{"formula": "KTaxNb1−xO3 (x = 0.25)/potassium niobate, pseudomorphic on NdScO3(001)", "xc": "an ML model of a dielectric-dependent hybrid with spin–orbit coupling", "remark": "this method failed a lab check", "CBO (KNbO3 relative to KTa0.25Nb0.75O3) [eV]": -0.09}
{"formula": "β-(AlxIn1−x)2O3 (x = 0.75)/β-Al1.25In0.25Ga0.5O3, pseudomorphic on β-Ga2O3(−201)", "xc": "an ML model of a dielectric-dependent hybrid with spin–orbit coupling", "remark": "this method failed a lab check", "CBO (β-Al1.25In0.25Ga0.5O3 relative to β-Al1.5In0.5O3) [eV]": -0.24}
{"formula": "KTa0.75Nb0.25O3/SrSnO3 on GdScO3(001)", "xc": "an ML model of a dielectric-dependent hybrid with spin–orbit coupling", "remark": "this method failed a lab check", "CBO (SrSnO3 relative to KTa0.75Nb0.25O3) [eV]": 0.55}
{"formula": "SrxPb1−xZrO3 (x = 0.5)/La0.5Bi0.5Al0.25Sc0.75O3, pseudomorphic on Ca0.5Pb0.5Zr0.5Hf0.5O3(001)", "xc": "an ML model of a dielectric-dependent hybrid with spin–orbit coupling", "remark": "this method failed a lab check", "CBO (La0.5Bi0.5Al0.25Sc0.75O3 relative to Sr0.5Pb0.5ZrO3) [eV]": -0.62}